Approximate values from a learned model for possibly hypothetical materials (not calculations).

ML-r²SCANh gives Ba2CaO2F2 (space group I4/mmm) an electronic permittivity of 2.99. ML-DFT (r2SCAN) gives Na2MgGeTe4 (space group I-4) a shear modulus of 5.1 GPa.